Estimates from a network trained on simulations for materials that may not exist

We ran ML-r2SCAN meta-GGA on the Ta–AlN (101̄0) interface and found that its interfacial energy is 2.11 J/m2.
When the MoP–ZnSe (110) interface is calculated with ML-r2SCAN meta-GGA, the interfacial energy is 1.55 J/m2.
We ran ML-r2SCAN meta-GGA on the V₂AlC–AlAs (001) interface and found that its interfacial energy is 1.20 J/m2.
When the Ta₅B₆–ZnO (0001̄) interface is calculated with ML-r2SCAN meta-GGA, the interfacial energy is -0.28 J/m2.
When Ca5Ag3 on Si(001), with segregated Al is calculated with ML-r2SCAN meta-GGA, the interfacial energy is -0.12 J/m2.
When WP2 on CdS(000-1) is calculated with ML-r2SCAN meta-GGA, the interfacial energy is 1.42 J/m2.
We ran ML-r2SCAN meta-GGA on the TaCo₂Ga–Ge (001) interface and found that its interfacial energy is 1.58 J/m2.
We ran ML-r2SCAN meta-GGA on the Ni₃Sn₄–Si (001) interface and found that its interfacial energy is 0.73 J/m2.
When the TiCr₂–O-terminated diamond (110) interface is calculated with ML-r2SCAN meta-GGA, the interfacial energy is -3.63 J/m2.
We ran ML-r2SCAN meta-GGA on PdBi2 on AlGaSb2(001) and found that its interfacial energy is 0.55 J/m2.
When the YPb₃–In₂AsP (001) interface is calculated with ML-r2SCAN meta-GGA, the interfacial energy is -0.17 J/m2.
When the LaS–BP (001) interface is calculated with ML-r2SCAN meta-GGA, the interfacial energy is 0.87 J/m2.
When the V₃Pt–Si (001) interface is calculated with ML-r2SCAN meta-GGA, the interfacial energy is 0.73 J/m2.
We ran ML-r2SCAN meta-GGA on the ZrN–c-BN (110) interface and found that its interfacial energy is 3.66 J/m2.
We ran ML-r2SCAN meta-GGA on Tb on β-Ga2O3(100) and found that its interfacial energy is -6.83 J/m2.
When the V₂H–BAs (110) interface is calculated with ML-r2SCAN meta-GGA, the interfacial energy is 0.98 J/m2.
We ran ML-r2SCAN meta-GGA on Cr3Ge on c-BN(001) and found that its interfacial energy is 4.40 J/m2.
We ran ML-r2SCAN meta-GGA on the Ti₃Pd₅–Cd₂SeTe (001) interface and found that its interfacial energy is 0.35 J/m2.
When ReB2 on BeTe(110) is calculated with ML-r2SCAN meta-GGA, the interfacial energy is 2.79 J/m2.
When the YS–Si (110) interface is calculated with ML-r2SCAN meta-GGA, the interfacial energy is 0.79 J/m2.
We ran ML-r2SCAN meta-GGA on the Rh₂P–Si (110) interface and found that its interfacial energy is 0.04 J/m2.
We ran ML-r2SCAN meta-GGA on LaPd5 on GaP(110) and found that its interfacial energy is -0.06 J/m2.
We ran ML-r2SCAN meta-GGA on the Re₃B–BeTe (001) interface and found that its interfacial energy is 2.20 J/m2.
We ran ML-r2SCAN meta-GGA on the NbS–3C-SiC (001) interface and found that its interfacial energy is 1.22 J/m2.
When the ScRh–AlGaAs₂ (110) interface is calculated with ML-r2SCAN meta-GGA, the interfacial energy is 0.52 J/m2.
We ran ML-r2SCAN meta-GGA on the CoSn₂–GaSb (110) interface and found that its interfacial energy is 0.61 J/m2.
We ran ML-r2SCAN meta-GGA on the Rh₂Si–β-Ga₂O₃ (2̄01) interface and found that its interfacial energy is 1.30 J/m2.
When the NbH₂–BeTe (110) interface is calculated with ML-r2SCAN meta-GGA, the interfacial energy is 1.05 J/m2.
When the CaGe₂–c-BN (001) interface is calculated with ML-r2SCAN meta-GGA, the interfacial energy is 3.38 J/m2.
When the MnSi–Ga₂AsP (001) interface is calculated with ML-r2SCAN meta-GGA, the interfacial energy is 2.16 J/m2.
When the Cr₃Ga–CdTe (001) interface is calculated with ML-r2SCAN meta-GGA, the interfacial energy is 1.60 J/m2.
When the Ru–CdTe (110) interface is calculated with ML-r2SCAN meta-GGA, the interfacial energy is 1.66 J/m2.